Learned estimates of DFT results

According to ML-HSE06 hybrid DFT, Nd on Hg's site in Hg2GeSiP4 (I-4) (remark: further charges may be stable; 4f levels left out) has a donor level (+/0) above E_v of 1.4 eV.
At the ML-r²SCAN+rVV10 level, the cesium actinium tin selenide CsAcSnSe4 (#11) shows an electron effective mass of 0.6 m₀.
According to ML-r²SCAN with HSE06 band edges, a Li-on-Mg substitution in magnesium molybdate (#13) (remark: further charges may be stable) has an acceptor level (0/−) above E_v of 1.0 eV.
According to ML-r²SCAN+rVV10 with HSE06 band edges, AlF3(01−12) with a CuAu(101) overlayer has an electron barrier height of 2.2 eV.
According to ML-HSE06 + spin-orbit coupling, the In0.375Ga0.625As0.25Sb0.75/Al0.6875Ga0.3125As0.625Sb0.375 heterojunction, pseudomorphic on InAs0.8125Sb0.1875(110) (remark: this method failed a lab check) has a band offset CBM(Al0.6875Ga0.3125As0.625Sb0.375) − CBM(In0.375Ga0.625As0.25Sb0.75) of 0.3 eV.
According to ML-DD-RSH-CAM, a Te-on-C substitution in C4H7LiO6 (#14) (remark: further charges may be stable) has a donor level (+/0) above E_v of 3.5 eV.
According to ML-r²SCAN with hybrid band edges, a film of a-Ti0.7La0.3O1.59N0.18 on GaN (remark: a learned potential made the glass; this method failed a lab check) has a conduction-band offset ΔE_c (Ti0.7La0.3O1.59N0.18 relative to GaN) of 0.8 eV.
According to ML-r²SCAN+rVV10, the (110) surface of Ga4SnSb2Te (I-42m) has a γ_surf of 0.7 J/m^2.
At the ML-r2SCAN meta-GGA level, the (2 0 -1) face of yttrium zirconium arsenide YZr5As4 (#12) shows a WF of 3.4 eV.
At the ML-r2SCAN meta-GGA level, GaLiGeSe4(0 1 0) surface (#7) shows a VBM depth below vacuum of 6.1 eV.
At the ML-r2SCAN meta-GGA level, a-HfO2 with a Pb3Ru overlayer (remark: a learned potential made the glass; this method failed a lab check) shows a gate electrode EWF of 4.1 eV.
According to ML-r²SCAN, quasi-harmonic to first order, the scandium manganese carbide Sc2MnC2 (#129) has a direction-averaged linear expansion coefficient α_L(300 K) computed with the r2SCAN functional of 8 ppm/°C.
According to ML-r2SCAN meta-GGA, a dilute solid solution of gold in zinc (#225) has a solution energy relative to the elemental solute of -0.1 eV.
According to ML-HSE06 hybrid DFT, amorphous Ni43Si33Mg17Ti7 oxynitride with 33% N (remark: a learned potential made the glass) has an estimated gap with tail states of 3.3 eV.
At the ML-r²SCAN with hybrid band edges level, a film of a-Al0.7Zr0.3O1.65 on GaN (remark: a learned potential made the glass; this method failed a lab check) shows a conduction-band offset ΔE_c (Al0.7Zr0.3O1.65 relative to GaN) of 2.2 eV.
At the ML-r2SCAN meta-GGA level, a-Al2O3 with a CrZr overlayer (remark: a learned potential made the glass; this method failed a lab check) shows a gate electrode EWF of 3.6 eV.
At the ML model of a learned potential level, melt-quenched amorphous arsenic-antimony-selenium (34 at.% As, 4 at.% Sb and 62 at.% Se) shows a density ρ of 4.3 g/cm^3.
At the ML-r2SCAN meta-GGA level, the lanthanum tin telluride La2SnTe5 (#146) (calculated at 300 K) shows an isotopically pure κ_ph of 0.6 W m-1 K-1.
According to ML-r2SCAN meta-GGA, the VNi2Ga/Cd2SeTe(110) metal-semiconductor junction has an interfacial energy σ of 0.8 J/m^2.
According to ML-r²SCAN+rVV10, the sodium lanthanum magnesium telluride NaLaMgTe3 (#63) has a m_h* of 1.0 m₀.
According to ML-HSE06 hybrid DFT, the (0 2 1) face of strontium vanadium fluoride SrV2F12 (#2) (from the bulk band edges) has a VBM depth below vacuum of 11.5 eV.
At the ML-PBEsol + spin-orbit coupling level, the zirconium aluminum phosphide ZrAlP (#216) shows a resistivity ρ at 300 K of 30 uOhm cm.
According to ML-r²SCAN+rVV10, Cu2ZnSnS4(100) [I-4] covered by CuGaSe2(110) [I-42d] (remark: this method failed a lab check) has a work of separation of 0.7 J/m^2.
At the ML-HSE06 + spin-orbit coupling level, the In0.0625Ga0.9375As0.6875Sb0.3125/ZnS0.25Se0.4375Te0.3125 heterojunction, pseudomorphic on InAs0.5625P0.4375(110) (remark: this method failed a lab check) shows a band offset VBM(In0.0625Ga0.9375As0.6875Sb0.3125) − VBM(ZnS0.25Se0.4375Te0.3125) of 0.8 eV.